TaYSeO$_3$ (No. 31) by ML-r²SCAN → mean electron mass 1.19 electron masses
GaKO$_2$ (No. 33) by ML-r2SCAN, without spin-orbit coupling, over all directions → mean electron mass 0.40 electron masses
MnH10As4O16 (Cm) by ML-r2SCAN+U → mean electron mass 0.51 electron masses
Pa$_2$SrCs$_2$O$_7$ (No. 139) by ML-r²SCAN → mean electron mass 19.4 electron masses
Pa$_2$Mn$_3$O$_8$ (No. 12) by ML-r2SCAN+U → mean electron mass 5.8 electron masses
C17H13F4AgOS (P-1) by ML-r2SCAN+rVV10 → mean electron mass 5.7 electron masses
La3PO7 (Cmcm) by ML-r²SCAN → mean electron mass 1.53 electron masses
GaMg$_2$PN$_4$ (No. 31) by ML-r2SCAN, without spin-orbit coupling, over all directions → mean electron mass 0.32 electron masses